Estimates for ideal, clean interfaces

Calculations on an Ir(111)/C-terminated W2C(110) stack with ML-r²SCAN+rVV10 (remark: this method has passed no lab check, and failed one on pairs that react) yield a W_sep of 3.84 J m-2. Calculations on CsCl-type ThTe(110)/rhombohedral BiFeO3(11-20) with ML-r²SCAN+rVV10 (remark: this method failed a lab check: work of separation) yield a W_sep of 3.55 J m-2. With ML-r²SCAN+rVV10, we obtain for cubic Ir(100)/trigonal Te(10-10) (remark: this method failed a lab check: work of separation) a W_sep of 2.85 J m-2. Calculations on I-42d AgInS2(110) on Fm-3m PbTe(110) with ML-r²SCAN+rVV10 yield a W_sep of 0.52 J m-2. With ML-r²SCAN+rVV10, we obtain for monoclinic In2Ge2O7(010)/cubic LiI(111) a W_sep of 1.29 J m-2. Calculations on tetragonal Zr5Te4(100)/cubic LaH2(111) with ML-r²SCAN+rVV10 yield a W_sep of 0.85 J m-2. With ML-r²SCAN+rVV10, we obtain for hexagonal BaAgP(11-20)/monoclinic Sb2AsS2(20-1) a W_sep of 0.75 J m-2. With ML-r²SCAN+rVV10, we obtain for C2/m TaTe2(20-1) on Fm-3m K2Te(111) (remark: this method failed a lab check: work of separation) a W_sep of 0.32 J m-2. With ML-r²SCAN+rVV10, we obtain for cubic CoSi(100)/tetragonal Cu2HgSiTe4(001) (remark: this method failed a lab check: work of separation) a W_sep of 1.51 J m-2. With ML-r²SCAN+rVV10, we obtain for orthorhombic PtGe2(110)/cubic AgBr(100) (remark: this method failed a lab check: work of separation) a W_sep of 0.76 J m-2. Calculations on a RuAl(110)/Ti5Si3(10−10) stack with ML-r²SCAN+rVV10 (remark: this method has passed no lab check, and failed one on pairs that react) yield a W_sep of 4.9 J m-2. Calculations on cubic FeNi3(111)/rhombohedral CaPdF6(01-12) with ML-r²SCAN+rVV10 (remark: this method failed a lab check: work of separation) yield a W_sep of 1.86 J m-2. Calculations on F-43m AlP(110) on Pm-3m K3OI(100) with ML-r²SCAN+rVV10 yield a W_sep of 1.16 J m-2. Calculations on hexagonal Pt2Si3(0001)/orthorhombic InS(010) with ML-r²SCAN+rVV10 (remark: this method failed a lab check: work of separation) yield a W_sep of 1.46 J m-2. Calculations on an Ir(001)/V-terminated V3Si(001) stack with ML-r²SCAN+rVV10 (remark: this method has passed no lab check, and failed one on pairs that react) yield a W_sep of 5.9 J m-2. Calculations on Fm-3m Rh(100) on Fm-3m HfB12(100) with ML-r²SCAN+rVV10 yield a W_sep of 5.82 J m-2. Calculations on tetragonal HfH2(112)/B2 HoRh(110) with ML-r²SCAN+rVV10 yield a W_sep of 3.17 J m-2. With ML-r²SCAN+rVV10, we obtain for orthorhombic CaAg(010)/tetragonal PbClF(001) (remark: this method failed a lab check: work of separation) a W_sep of 1 J m-2. With ML-r²SCAN+rVV10, we obtain for tetragonal TiAl(110)/trigonal SrZn2P2(10-11) (remark: this method failed a lab check: work of separation) a W_sep of 1.39 J m-2. Calculations on orthorhombic Ni3B(010)/cubic ZrC(100) with ML-r²SCAN+rVV10 yield a W_sep of 3.64 J m-2. Calculations on a Cu3Au(111)/tetragonal zirconia-structured ZrO2(001) stack with ML-r²SCAN+rVV10 (remark: this method failed a lab check: a work of adhesion's change between two substrates) yield a W_sep of 0.83 J m-2. With ML-r²SCAN+rVV10, we obtain for P63/mmc Ti(10-10) on P63/mmc Nb2AlC(0001) a W_sep of 4.69 J m-2. With ML-r²SCAN+rVV10, we obtain for Pm-3m BaZrO3(110) on I-42d ZnSnAs2(110) a W_sep of 1.12 J m-2. With ML-r²SCAN+rVV10, we obtain for α-W(110)/orthorhombic TaNi3(001) a W_sep of 5.14 J m-2. With ML-r²SCAN+rVV10, we obtain for Im-3m V(110) on Pm-3n V3Ge(110) a W_sep of 5.06 J m-2. Calculations on cubic Fe(100)/rhombohedral NaLuS2(10-14) with ML-r²SCAN+rVV10 (remark: this method failed a lab check: work of separation) yield a W_sep of 1.37 J m-2. Calculations on cubic ScAl3(100)/PbFCl-type LaSF(001) with ML-r²SCAN+rVV10 (remark: this method failed a lab check: work of separation) yield a W_sep of 1.45 J m-2. With ML-r²SCAN+rVV10, we obtain for tetragonal SmSF(001)/cubic CuCl(100) a W_sep of 0.72 J m-2. With ML-r²SCAN+rVV10, we obtain for hexagonal Ru(0001)/hexagonal Ti2AlC(0001) a W_sep of 5.58 J m-2. With ML-r²SCAN+rVV10, we obtain for a CuAu(101)/W-terminated WC(0001) stack (remark: this method has passed no lab check, and failed one on pairs that react) a W_sep of 3.92 J m-2. Calculations on orthorhombic Ru5Si3(110)/L-Mg2NF(101) with ML-r²SCAN+rVV10 (remark: this method failed a lab check: work of separation) yield a W_sep of 1.64 J m-2. Calculations on fcc Co(100)/FeB-type ZrGe(010) with ML-r²SCAN+rVV10 yield a W_sep of 3.57 J m-2.